(011)-oriented CuInSnSe$_{4}$ surface in No. 74; ML-r2SCAN+rVV10; valence band maximum below the vacuum level: 5.29 eV
LaZnAlGe$_{2}$ in No. 156; ML-r²SCAN; compression modulus: 71 GPa
amorphous Si$_{0.45}$Sc$_{0.32}$La$_{0.23}$O$_{1.276}$N$_{0.299}$; an ML model of a learned potential; ρ: 4.04 g/cm³
rhombohedral Ga$_{2}$O$_{3}$(01$\bar{1}$2) with a tetragonal Bi$_{2}$O$_{2}$Te(103) overlayer, fit 2; ML-r2SCAN+rVV10 (remark: this method failed a lab check); work per unit area to separate the interface into two free surfaces: 0.99 J/m²
Ag3SbTe8PdPt in C2, (101) surface; ML-r2SCAN+rVV10; surface energy σ: 0.47 J/m²
(10$\bar{1}$4)-oriented CsPt$_{2}$Al$_{2}$ surface in No. 166; ML-r2SCAN+rVV10; E$_{vac}$ − E$_{F}$: 2.97 eV
Zn4Se3Te in R3m, (11-20) surface, from the bulk band edges; ML-r²SCAN; valence band maximum below the vacuum level: 5.28 eV
amorphous 70.5Al$_{2}$O$_{3}$-20P$_{2}$O$_{5}$-9.5SiO$_{2}$ (mol%); ML-r²SCAN (remark: a learned potential made the glass); dielectric constant κ (static): 6.69